# A fitted model's guesses for real and hypothetical materials

| crystal | functional | remark | valence band offset ΔEv (positive if lower in AlP) [eV] |
|---|---|---|---|
| In₀.₀₆₂₅Al₀.₈₁₂₅Ga₀.₁₂₅P/AlP, strained to GaAs (001) | ML-HSE06+SOC | this method failed a lab check | 0.1 |